Output of a DFT surrogate for real and hypothetical materials (not calculations)

ML-DFT-r2SCAN run on In9Sb8N [P1] finished: rigidity modulus = 22 GPa
ML-DFT-r2SCAN run on Pt2CoGa [I4/mmm] finished: rigidity modulus = 81 GPa